Estimates for ideal, clean interfaces

Crystal; Method; W_sep [J m-2]
hexagonal La (0001)/α-W (110) stack; ML-estimated r2SCAN+rVV10; 3.22